# Properties predicted by machine learning for known or invented materials (not simulated directly)

Calculations on Ca5CoSb3Ir15Pt4 (P-42m) with ML-DFT (r2SCAN) yield an ε2 at 633 nm of 27.4. With ML-DFT (r2SCAN), we obtain for NaAlZn11Ga3 (I4mm, tetragonal) an ε2 at 633 nm of 32.9. Calculations on Ta2Mn2InTe8Ru (C2/m) with ML-DFT (r2SCAN) yield an ε2 at 633 nm of 13.1. With ML-DFT (r2SCAN), we obtain for NiBa3B2 (C2/m, monoclinic) an ε2 at 633 nm of 9.2. Calculations on SrSc2OsSb (P4/nmm, tetragonal) with ML-DFT (r2SCAN) yield an ε2 at 633 nm of 11.4. With ML-DFT (r2SCAN), we obtain for CaEuAl3Ag3 (Amm2) an ε2 at 633 nm of 17.7. With ML-r2SCAN+rVV10, we obtain for Ac6In2GeIrS8 (P4mm, tetragonal) an ε2 at 633 nm of 4.2. Calculations on LaTiIr (P4/nmm) with ML-DFT (r2SCAN) yield an ε2 at 633 nm of 16.7. Calculations on HfAl2Fe3Mo2Pt6 (P-3m1, trigonal) with ML-DFT (r2SCAN) yield an ε2 at 633 nm of 25.3. Calculations on ordered TiS0.5Se0.5 (R3m, rhombohedral) with ML-DFT (r2SCAN) yield an ε2 at 633 nm of 17.2. Calculations on MoCaZn2 (P4mm, tetragonal) with ML-DFT (r2SCAN) yield an ε2 at 633 nm of 19.3. Calculations on Y6Ir5Li (Immm, orthorhombic) with ML-DFT (r2SCAN) yield an ε2 at 633 nm of 10.2. Calculations on RuGa5 (I4/mcm) with ML-DFT (r2SCAN) yield an ε2 at 633 nm of 19.0. With ML-DFT (r2SCAN), we obtain for SrCa15La21Pt7 (P3, trigonal) an ε2 at 633 nm of 13.0. With ML-DFT (r2SCAN), we obtain for Ba2PtFe6Ga (R-3m, rhombohedral) an ε2 at 633 nm of 17.6. Calculations on NiIrSn2 (Pnnm) with ML-DFT (r2SCAN) yield an ε2 at 633 nm of 13.4. Calculations on LaRu2Au2B (P4/mmm, tetragonal) with ML-DFT (r2SCAN) yield an ε2 at 633 nm of 18.0. Calculations on MnAl3Fe2Co5 (P2_1/m, monoclinic) with ML-DFT (r2SCAN) yield an ε2 at 633 nm of 21.2. With ML-DFT (r2SCAN), we obtain for CaCu6Ga4 (P-6m2, hexagonal) an ε2 at 633 nm of 13.5. With ML-DFT (r2SCAN), we obtain for BaNi2Si3 (C2/m, monoclinic) an ε2 at 633 nm of 15.9. Calculations on W4Rh5 (I4/mmm, tetragonal) with ML-DFT (r2SCAN) yield an ε2 at 633 nm of 39.4. With ML-DFT (r2SCAN), we obtain for Y8Pd7Pt (Cm, monoclinic) an ε2 at 633 nm of 14.2. Calculations on MnPtZnAl (Cmcm) with ML-DFT (r2SCAN) yield an ε2 at 633 nm of 17.4. With ML-DFT (r2SCAN), we obtain for La2AuZn3Al4 (P-4m2) an ε2 at 633 nm of 24.2. With ML-DFT (r2SCAN), we obtain for Sc2In2Si8Ni3Rh2 (I-4m2) an ε2 at 633 nm of 21.1. With ML-DFT (r2SCAN), we obtain for ordered LaIn2.5Ga0.5 (Amm2, orthorhombic) an ε2 at 633 nm of 24.1. With ML-DFT (r2SCAN), we obtain for SrCu2Ni2 (I4/mmm) an ε2 at 633 nm of 17.3. With ML-DFT (r2SCAN), we obtain for Ti8AlGe2 (C2/m) an ε2 at 633 nm of 22.6. Calculations on YHfRhZn (I4/mmm, tetragonal) with ML-DFT (r2SCAN) yield an ε2 at 633 nm of 12.8. With ML-DFT (r2SCAN), we obtain for Rh3Cu2In (Cmmm, orthorhombic) an ε2 at 633 nm of 18.4. With ML-DFT (r2SCAN), we obtain for Ca4Rh3H12 (Im-3m, cubic) an ε2 at 633 nm of 1.4. With ML-DFT (r2SCAN), we obtain for HfSePd2 (P4/mmm, tetragonal) an ε2 at 633 nm of 15.2.